# Values estimated by a neural network for possibly hypothetical materials

Task: estimate the ML-r2SCAN+rVV10 result for SiO2 (01-11) (P3221) with a SnS2 (0001) (P-3m1) overlayer (remark: this method failed a lab check).
Answer: interface separation energy 0.36 J m-2

Task: estimate the ML-r2SCAN+rVV10 result for BaAl2O4 (0001) (P6322) with a LaRu2 (110) (Fd-3m) overlayer, lattice match 2 (remark: this method failed a lab check).
Answer: interface separation energy 2.27 J m-2

Q: What does ML-r2SCAN+rVV10 give for AlN (11-20) (P63mc) with a LiCl (100) (Fm-3m) overlayer (remark: this method failed a lab check)?
A: The interface separation energy is 1.23 J m-2.

Task: estimate the ML-r2SCAN+rVV10 result for MoSe2 (0001) (P63/mmc) with a ZnSe2 (100) (Pa-3) overlayer, lattice match 2 (remark: this method failed a lab check).
Answer: interface separation energy 0.30 J m-2

Q: What does ML-r2SCAN+rVV10 give for P63/mmc Co(0001) on Pm-3m BaSnO3(110), fit 3 (remark: this method failed a lab check)?
A: The interface separation energy is 1.86 J m-2.

Q: What does ML-r2SCAN+rVV10 give for LaYO3 (100) (Pnma) with a Ti (0001) (P63/mmc) overlayer (remark: this method failed a lab check)?
A: The interface separation energy is 2.31 J m-2.

Q: What does ML-r2SCAN+rVV10 give for YB6 (111) (Pm-3m) with an YbPd (110) (Pm-3m) overlayer (remark: this method failed a lab check)?
A: The interface separation energy is 2.09 J m-2.

Task: estimate the ML-r2SCAN+rVV10 result for Pnma Pd3B(110) on Fm-3m TiN(100) (remark: this method failed a lab check).
Answer: interface separation energy 2.07 J m-2

Task: estimate the ML-r2SCAN+rVV10 result for SrSnO3 (010) (Pnma) with an AcOBr (001) (P4/nmm) overlayer (remark: this method failed a lab check).
Answer: interface separation energy 0.55 J m-2

Q: What does ML-r2SCAN+rVV10 give for P21/m ZrS3(001) on R3m GeTe(11-20) (remark: this method failed a lab check)?
A: The interface separation energy is 0.28 J m-2.

Q: What does ML-r2SCAN+rVV10 give for BaSiF6 (10-10) (R-3m) with a NaCl (100) (Fm-3m) overlayer (remark: this method failed a lab check)?
A: The interface separation energy is 0.25 J m-2.

Q: What does ML-r2SCAN+rVV10 give for Ho2O3 (110) (Ia-3) with a CaCO3 (10-14) (R-3c) overlayer (remark: this method failed a lab check)?
A: The interface separation energy is 1.41 J m-2.

Task: estimate the ML-r2SCAN+rVV10 result for Au2O3 (110) (Fdd2) with an AgInS2 (110) (I-42d) overlayer (remark: this method failed a lab check).
Answer: interface separation energy 2.12 J m-2

Task: estimate the ML-r2SCAN+rVV10 result for V2O5 (001) (P21/m) with a PbTiO3 (110) (Pm-3m) overlayer (remark: this method failed a lab check).
Answer: interface separation energy 0.43 J m-2

Q: What does ML-r2SCAN+rVV10 give for BaSrTi2O6 (100) (I4mm) [perovskite (110)] with a RbNdS2 (10-14) (R-3m) overlayer (remark: this method failed a lab check)?
A: The interface separation energy is 0.81 J m-2.

Q: What does ML-r2SCAN+rVV10 give for MnIr (110) (P4/mmm) with an In (101) (I4/mmm) overlayer (remark: this method failed a lab check)?
A: The interface separation energy is 2.91 J m-2.

Task: estimate the ML-r2SCAN+rVV10 result for KH (100) (Fm-3m) with a Pt (100) (Fm-3m) overlayer (remark: this method failed a lab check).
Answer: interface separation energy 1.72 J m-2

Q: What does ML-r2SCAN+rVV10 give for KLaO2 (10-14) (R-3m) with a CoSi2 (111) (Fm-3m) overlayer (remark: this method failed a lab check)?
A: The interface separation energy is 1.10 J m-2.

Task: estimate the ML-r2SCAN+rVV10 result for Pnma Cr3C2(001) on Fm-3m SrO(100) (remark: this method failed a lab check).
Answer: interface separation energy 1.27 J m-2

Q: What does ML-r2SCAN+rVV10 give for MgF2 (110) (P42/mnm) with a Mo2B (211) (I4/mcm) overlayer (remark: this method failed a lab check)?
A: The interface separation energy is 0.76 J m-2.

Task: estimate the ML-r2SCAN+rVV10 result for Ru4Si3 (001) (Pnma) with a B6P (10-11) (R-3m) overlayer (remark: this method failed a lab check).
Answer: interface separation energy 3.63 J m-2

Q: What does ML-r2SCAN+rVV10 give for Mo2N (001) (I41/amd) with a KZnF3 (110) (Pm-3m) overlayer (remark: this method failed a lab check)?
A: The interface separation energy is 1.28 J m-2.

Q: What does ML-r2SCAN+rVV10 give for BaTiO3 (100) (Amm2) with an YSi2 (10-10) (P6/mmm) overlayer (remark: this method failed a lab check)?
A: The interface separation energy is 1.39 J m-2.

Q: What does ML-r2SCAN+rVV10 give for InGaO3 (0001) (P63/mmc) with a Sr3P2O8 (0001) (R-3m) overlayer (remark: this method failed a lab check)?
A: The interface separation energy is 0.43 J m-2.

Task: estimate the ML-r2SCAN+rVV10 result for SrIn2P2 (0001) (P63/mmc) with a Co2FeGa (110) (Fm-3m) overlayer (remark: this method failed a lab check).
Answer: interface separation energy 2.39 J m-2

Task: estimate the ML-r2SCAN+rVV10 result for P21/c BaO2H2(10-1) on R-3 CaSnO3(10-14) (remark: this method failed a lab check).
Answer: interface separation energy 1.17 J m-2

Q: What does ML-r2SCAN+rVV10 give for GaAs (110) (F-43m) with a NbRh3 (100) (Pm-3m) overlayer (remark: this method failed a lab check)?
A: The interface separation energy is 3.17 J m-2.

Q: What does ML-r2SCAN+rVV10 give for Pm-3m ScPt(111) on R3m GeTe(11-20) (remark: this method failed a lab check)?
A: The interface separation energy is 1.99 J m-2.

Task: estimate the ML-r2SCAN+rVV10 result for WP2 (010) (Cmc21) with a CaGeN2 (001) (I-42d) overlayer (remark: this method failed a lab check).
Answer: interface separation energy 2.10 J m-2

Task: estimate the ML-r2SCAN+rVV10 result for P-3m1 Hf2N2S(01-11) on Fm-3m Cu(100), fit 2 (remark: this method failed a lab check).
Answer: interface separation energy 1.69 J m-2

Task: estimate the ML-r2SCAN+rVV10 result for P63/mmc Os(0001) on P42/mnm SnO2(100) (remark: this method failed a lab check).
Answer: interface separation energy 2.36 J m-2

Q: What does ML-r2SCAN+rVV10 give for P (010) (Cmce) with a CuAl (11-2) (C2/m) overlayer (remark: this method failed a lab check)?
A: The interface separation energy is 1.08 J m-2.